Surrogate-model predictions

compound	symmetry	case	theory	remark	transition level above valence band (0/-1) [eV]
C	Fd-3m	N on C's site next to interstitial Cr	estimated HSE06	shallow levels aren't counted	4.7